Q: What does ML-r2SCAN+rVV10 with HSE06 band edges give for O replacing As (OAs) in orthorhombic SiAs2 in Pbam (in the growth regime where the defect forms most readily) (remark: further charges may be stable)?
A: The formation energy for E_F in the middle of the band gap is 2.59 eV.

Task: estimate the ML-r2SCAN with HSE06 band edges result for N replacing O (NO) in monoclinic Ba4Ga2O7 in P2_1/c (in the growth regime where the defect forms most readily) (remark: further charges may be stable).
Answer: formation energy for E_F in the middle of the band gap 1.54 eV

Task: estimate the ML-r2SCAN with HSE06 band edges result for F replacing O (FO) in monoclinic Sr2SiO4 in P2_1/c (in the growth regime where the defect forms most readily) (remark: further charges may be stable).
Answer: formation energy for E_F in the middle of the band gap 0.24 eV

Q: What does ML-r2SCAN+rVV10 with HSE06 band edges give for a Te-on-La antisite defect (TeLa) in monoclinic La2FeTe4 in C2 (in the growth regime where the defect forms most readily) (remark: further charges may be stable)?
A: The formation energy for E_F in the middle of the band gap is 1.37 eV.

Q: What does ML-r2SCAN with HSE06 band edges give for a H interstitial (H_i) in Rh2O3(II)-type Ga2O3 (in the growth regime where the defect forms most readily) (remark: further charges may be stable)?
A: The formation energy for E_F in the middle of the band gap is 0.53 eV.

Task: estimate the ML-r2SCAN with HSE06 band edges result for a vacant F site (VF) in hexagonal AlF3 in P6_3/m (in the growth regime where the defect forms most readily) (remark: further charges may be stable).
Answer: formation energy for E_F in the middle of the band gap 0.05 eV

Task: estimate the ML-r2SCAN with HSE06 band edges result for O vacancy in BaLa2Y6Hf2O17 in P-1 (in the growth that favours it most) (remark: further charges may be stable).
Answer: formation energy for E_F in the middle of the band gap -1.08 eV

Task: estimate the ML model of the study of a defect (r2SCAN, against HSE06's band edges, with one trapped carrier's self-interaction removed) result for Al replacing Ti (AlTi) in orthorhombic CaTiO3 in Pnma (remark: further charges may be stable).
Answer: ΔE_f of the defect at midgap under optimal growth conditions for its formation 0.10 eV